Approximate values from a learned model for known or invented materials (not calculations):

Within ML-HSE06, Ba2Ag2AsP (space group P-6m2, no. 187) is found to have an estimated energy band gap of 0.67 eV.